ML-r2SCAN predicts that a (312)-oriented CsSmZnTe<sub>3</sub> surface (space group #63) (remark: 4f levels left out) has a valence band maximum below the vacuum level of 4.7 eV.